{"compound": "glassy Ta0.88Si0.12O2.44", "method": "ML-r2SCAN with HSE06's shift", "remark": "a learned potential made the glass; this method failed a lab check", "predicted Tauc optical gap [eV]": 4.76}
{"compound": "CdAg3Sr4 (102) surface", "space_group": "Pmm2", "method": "an ML model of the study of adsorption in HSE06 (starting from r2SCAN's structures)", "HSE06 adsorption energy of H [eV]": -0.44}
{"compound": "TlRhMo2O8", "space_group": "P-3m1", "method": "ML-DFT-r2SCAN", "B_0 [GPa]": 42.3}
{"compound": "Bi(0001) on Ca-ended CaSnO3(010) (orthorhombic perovskite structure)", "method": "ML-r2SCAN+rVV10 with HSE06 band edges", "n-type Schottky barrier [eV]": 1.36}